{"formula": "Ca4RhNi", "sg": "C2/c", "xc": "ML-DFT (r2SCAN)", "universal anisotropy index": 1.07}
{"formula": "YZr2Pd3", "sg": "P4/mmm", "xc": "ML-DFT (r2SCAN)", "universal anisotropy index": 0.227}
{"formula": "Sr2AlAg4Zn3", "sg": "P-4m2", "xc": "ML-DFT (r2SCAN)", "universal anisotropy index": 1.86}
{"formula": "Ti8Si7SbW12", "sg": "Pmna", "xc": "ML-DFT (r2SCAN)", "universal anisotropy index": 0.124}
{"formula": "WRu2Mg", "sg": "Cmcm", "xc": "ML-DFT (r2SCAN)", "universal anisotropy index": 0.151}
{"formula": "MgSc3Fe3Ir11Rh2", "sg": "P-6m2", "xc": "ML-DFT (r2SCAN)", "universal anisotropy index": 0.284}
{"formula": "Na5(SnN2)3", "sg": "Im-3m", "xc": "ML-DFT (r2SCAN)", "universal anisotropy index": 0.185}
{"formula": "Ba4SiAs3S3N9", "sg": "P1", "xc": "ML-DFT (r2SCAN)", "universal anisotropy index": 1.03}
{"formula": "ZrNbGaC", "sg": "P-3m1", "xc": "ML-DFT (r2SCAN)", "universal anisotropy index": 0.082}
{"formula": "Zn3ZrS5", "sg": "C2/m", "xc": "ML-r2SCAN+rVV10", "universal anisotropy index": 1.24}
{"formula": "LaIrAu3B", "sg": "P6/mmm", "xc": "ML-DFT (r2SCAN)", "universal anisotropy index": 1.45}
{"formula": "RbDyHgSe3", "sg": "Cmcm", "xc": "ML-r2SCAN+rVV10", "universal anisotropy index": 1.11}
{"formula": "Tb3InAs", "sg": "Pm-3m", "xc": "ML-DFT (r2SCAN)", "universal anisotropy index": 0.38}
{"formula": "Ba5MgCd3Ga4Te14", "sg": "R3", "xc": "ML-r2SCAN+rVV10", "universal anisotropy index": 0.30}
{"formula": "WRhNi4", "sg": "P2/m", "xc": "ML-r2SCAN+rVV10", "universal anisotropy index": 0.73}
{"formula": "EuTi3Mn2N7", "sg": "C2221", "xc": "ML-DFT (r2SCAN)", "universal anisotropy index": 0.129}
{"formula": "CrNiRuSe6", "sg": "P42nm", "xc": "ML-r2SCAN+U", "universal anisotropy index": 0.51}
{"formula": "Hf3Ge3CoTe2", "sg": "P-62m", "xc": "ML-DFT (r2SCAN)", "universal anisotropy index": 0.66}
{"formula": "Zn7In28Cu8Pd2Pt", "sg": "C2", "xc": "ML-DFT (r2SCAN)", "universal anisotropy index": 0.208}
{"formula": "Mn2Ir9Ga", "sg": "P4/mmm", "xc": "ML-DFT (r2SCAN)", "universal anisotropy index": 0.48}
{"formula": "MnIn12FeNi7PdPb2", "sg": "F-43m", "xc": "ML-DFT (r2SCAN)", "universal anisotropy index": 0.270}
{"formula": "YPtTaO6", "sg": "P21/c", "xc": "ML-DFT (r2SCAN)", "universal anisotropy index": 0.93}
{"formula": "ThSn3", "sg": "P63/mmc", "xc": "ML-DFT (r2SCAN)", "universal anisotropy index": 0.53}
{"formula": "Si4TiN5", "sg": "I4/m", "xc": "ML-DFT (r2SCAN)", "universal anisotropy index": 0.86}
{"formula": "Fe8ReTe8", "sg": "Fm-3m", "xc": "ML-DFT (r2SCAN)", "universal anisotropy index": 0.174}
{"formula": "Ta6Ti5Be5V4C10", "sg": "P1", "xc": "ML-DFT (r2SCAN)", "universal anisotropy index": 0.123}
{"formula": "La3Au5", "sg": "Cmmm", "xc": "ML-DFT (r2SCAN)", "universal anisotropy index": 0.57}
{"formula": "Na2Ca2(CO3)3", "sg": "R3", "xc": "ML-DFT (r2SCAN)", "universal anisotropy index": 1.27}
{"formula": "BaGa4Al3", "sg": "P4/mmm", "xc": "ML-DFT (r2SCAN)", "universal anisotropy index": 0.34}
{"formula": "N14H11O4Tl", "sg": "P-31c", "xc": "ML-r2SCAN+rVV10", "universal anisotropy index": 2.05}
{"formula": "HfTa5C5", "sg": "C2/m", "xc": "ML-DFT (r2SCAN)", "universal anisotropy index": 0.182}
{"formula": "Zr3SiNi5SbTe4", "sg": "P4/mmm", "xc": "ML-DFT (r2SCAN)", "universal anisotropy index": 1.37}